formula, case, method, E_sol relative to the pure solute element [eV]
fcc gold, zinc dissolved at low concentration, ML-DFT (r2SCAN), -0.5
bcc copper, titanium dissolved at low concentration, ML-DFT (r2SCAN), 0.3